Approximate values: calculated results with some random noise added.

Based on approximate r²SCAN, the binding energy Eb for (Zn_Si–Hᵢ)⁰ from Zn_Si⁻¹ + Hᵢ⁺¹ (positive means attraction) for the H–Zn complex (Hᵢ–Zn_Si) in Si is estimated at about 1.60 eV.
[approximate r²SCAN] The max. ETS over solute jumps for V_P-mediated As_P diffusion in GaP (1- charge state) is 2.3 eV.
With exchange and correlation described by approximate HSE, the impurity energy difference (In₀.₅Ga₀.₅As bulk minus InP bulk) for As- or P-site S at the In₀.₅Ga₀.₅As-on-InP(001) interface (1.43×10¹⁴ per cm²) is -0.02 eV.
Within the approximate r²SCAN approximation, the E(0/-1) - E_VBM for W vacancy in 2H-WS2 (P63/mmc) takes the value 0.2 eV.
The predicted segregation energy per defect for the Cu Σ5(310) GB with S and O interstitials at sites 1 and 3, respectively, using approximate LDA (Quantum ESPRESSO, on a learned potential's structure, mesh ang: 42), is -1.5 eV.
The approximate r2SCAN (VASP, relaxed) value of the segregation energy ΔE_seg vs. bulk for substitutional Ga on Si site 2 (3 Co and 4 Si neighbors) in layer 1 of the a-Co₀.₅₀Si₀.₅₀/Si interface (sample 1) is -0.51 eV.
If you need the binding energy Eb for EF at the CBM (positive means attraction) for the Mg–F complex (MgHf–FO) in ordered Hf₀.₅Zr₀.₅O₂ (Pc, an ordered alloy), approximate HSE gives 0.62 eV.
The approximate HSE data give the binding energy Eb for neutral defects (positive means attraction) for the Te–Mg complex (TeAs–MgGa) in GaAs as about 2.26 eV.
Our approximate HSE estimate of the binding energy Eb for EF at the CBM (positive means attraction) for the H–vacancy complex (Hᵢ–V_O) in monoclinic HfO₂ is about 0.2 eV.
The solute-vacancy binding energy (positive when binding is favorable) obtained with approximate r²SCAN for V_Au-mediated Sn_Au diffusion in Au is about 0.24 eV.
The entry for the Si–Si complex (SiHf–SiHf) in monoclinic HfO₂ records the approximate HSE metastable E(0/-1) - E_VBM as 4.7 eV.
For Pb(111) on LaScO3(100) (orthorhombic perovskite structure), the ΦBn at the approximate r2SCAN+rVV10 with HSE06 band edges level of theory is 2.27 eV.
Note that the approximate r²SCAN impurity segregation energy (interface minus bulk Si₀.₅Ge₀.₅) for the Si₀.₅Ge₀.₅/Ge(001) heterojunction with O incorporated interstitially at the interface (0.78×10¹⁴ per cm²) (remark: the alloy is an ordered stand-in) is about 0.0 eV.
For the vacancy–Si complex (VAs–SiGa) in GaAs (remark: Si_Ga–v_As(-1) can rearrange into a lower defect; Si_Ga–v_As(-2) can rearrange into a lower defect; Si_Ga–v_As can rearrange into a lower defect; at or just beyond a band edge in HSE06), we find the approximate r²SCAN E(-1/-2) - E_VBM to be about 1.38 eV.
